Machine-learning estimates, not calculations

| Compound | System | Method | Result |
|---|---|---|---|
| Ge | substitutional vanadium adjacent to the hydrogen interstitial | estimated HSE06 | binding energy Eb for neutral pair from neutral constituents (isolated defects minus complex) 1.81 eV |
| In0.5Ga0.5As, with In and Ga in alternate (001) planes (the real alloy is mostly random) | nearest-neighbour pair of W substituting for Ga and interstitial Cu | estimated HSE06 | energy gain upon W_Ga(+1) + Cu_i(+1) → W_Ga–Cu_i(+2) -0.12 eV |